compound & space group & system & functional & remark & acceptor ionization energy (1-/0) [eV] \\
\hline
tellurium dioxide & No. 61 & P-on-Te substitution (PTe) & ML-r2SCAN+rVV10 with HSE06 band edges & further charges may be stable & 1.3 \\